Output of a DFT surrogate for possibly hypothetical materials (not first-principles results).

We ran ML-r2SCAN+rVV10 with HSE06 band edges on Pn-3m SiC2N4 (100) deposited on Pnma CaMnO3 (010) and found that its CBM of SiC2N4 relative to CaMnO3 is 3.83 eV.
We ran ML-r2SCAN+rVV10 with HSE06 band edges on P-3m1 SnS2 (0001) deposited on P3221 SiO2 (10-11), lattice match 2 and found that its CBM of SnS2 relative to SiO2 is -3.11 eV.
We ran ML-r2SCAN+rVV10 with HSE06 band edges on P42/nmc HfO2 (001) deposited on F-43m ScNiSb (100) and found that its CBM of HfO2 relative to ScNiSb is 1.08 eV.
We ran ML-r2SCAN+rVV10 with HSE06 band edges on R-3m GaGeTe (0001) deposited on P42/mnm SnO2 (100), lattice match 2 and found that its CBM of GaGeTe relative to SnO2 is 1.44 eV.
We ran ML-r2SCAN+rVV10 with HSE06 band edges on P41212 MgAs4 (100) deposited on P2/c InTaO4 (110) and found that its CBM of MgAs4 relative to InTaO4 is -0.66 eV.
When Fm-3m RbF(100) on Fm-3m Mg2Ge(110) is calculated with ML-r2SCAN+rVV10 with HSE06 band edges, the CBM of RbF relative to Mg2Ge is 0.99 eV.
We ran ML-r2SCAN+rVV10 with HSE06 band edges on R-3m CuAlO2 (01-12) deposited on R-3 Y6WO12 (10-11) and found that its CBM of CuAlO2 relative to Y6WO12 is 0.97 eV.
We ran ML-r2SCAN+rVV10 with HSE06 band edges on Pna21 ZnCl2 (010) deposited on Pm-3m BaSnO3 (110) and found that its CBM of ZnCl2 relative to BaSnO3 is 2.72 eV.
When F-43m SiGe (110) deposited on Immm Sr2PdO3 (001) is calculated with ML-r2SCAN+rVV10 with HSE06 band edges, the CBM of SiGe relative to Sr2PdO3 is -0.12 eV.
When Fm-3m NaCl (110) deposited on I-42d CuGaS2 (110) is calculated with ML-r2SCAN+rVV10 with HSE06 band edges, the CBM of NaCl relative to CuGaS2 is 1.20 eV.
When Fm-3m Rb2O (111) deposited on P-3m1 Sm2O2S (01-11) is calculated with ML-r2SCAN+rVV10 with HSE06 band edges (remark: 4f levels left out), the CBM of Rb2O relative to Sm2O2S is 1.57 eV.
We ran ML-r2SCAN+rVV10 with HSE06 band edges on P-3m1 SrMg2As2 (0001) deposited on P63mc ZnO (11-20) and found that its CBM of SrMg2As2 relative to ZnO is 1.25 eV.
When P-3m1 BaMg2As2 (0001) deposited on P-4m2 Ga2AsP (112) [zincblende (110)] is calculated with ML-r2SCAN+rVV10 with HSE06 band edges, the CBM of BaMg2As2 relative to Ga2AsP is -0.41 eV.
We ran ML-r2SCAN+rVV10 with HSE06 band edges on Fm-3m LiCl (100) deposited on R-3m MgCN2 (01-12), lattice match 2 and found that its CBM of LiCl relative to MgCN2 is 1.44 eV.
When P63/mmc WS2 (0001) deposited on I41/a SrAu2O4 (100) is calculated with ML-r2SCAN+rVV10 with HSE06 band edges, the CBM of WS2 relative to SrAu2O4 is -0.24 eV.
We ran ML-r2SCAN+rVV10 with HSE06 band edges on P63/mmc MoSe2 (0001) deposited on P2/c ScTaO4 (010) and found that its CBM of MoSe2 relative to ScTaO4 is -1.85 eV.
We ran ML-r2SCAN+rVV10 with HSE06 band edges on P-4m2 AlGaAs2 (100) [zincblende (110)] deposited on R-3 BaSnF6 (11-20) and found that its CBM of AlGaAs2 relative to BaSnF6 is 0.43 eV.
When P3121 BiPO4(10-10) on P4mm PbTiO3(100) is calculated with ML-r2SCAN+rVV10 with HSE06 band edges, the CBM of BiPO4 relative to PbTiO3 is 0.48 eV.
We ran ML-r2SCAN+rVV10 with HSE06 band edges on P6322 BaAl2O4 (0001) deposited on P63/m Si3N4 (0001) and found that its CBM of BaAl2O4 relative to Si3N4 is -2.55 eV.
We ran ML-r2SCAN+rVV10 with HSE06 band edges on I4/mmm Ca4As2O (101) deposited on P4/nmm SnO (001) and found that its CBM of Ca4As2O relative to SnO is 1.63 eV.
We ran ML-r2SCAN+rVV10 with HSE06 band edges on Fm-3m YN(100) on I-42d CuGaSe2(110) and found that its CBM of YN relative to CuGaSe2 is -0.45 eV.
We ran ML-r2SCAN+rVV10 with HSE06 band edges on I4/m Ba2CaWO6 (110) deposited on P-4m2 Ga2AsP (001) [zincblende (100)] and found that its CBM of Ba2CaWO6 relative to Ga2AsP is -0.47 eV.
When Fm-3m CaS (100) deposited on Pnma Sn2S3 (001) is calculated with ML-r2SCAN+rVV10 with HSE06 band edges, the CBM of CaS relative to Sn2S3 is 1.78 eV.
When P-3m1 SrZn2P2 (0001) deposited on P-4m2 HgCdTe2 (100) [zincblende (110)] is calculated with ML-r2SCAN+rVV10 with HSE06 band edges, the CBM of SrZn2P2 relative to HgCdTe2 is 1.20 eV.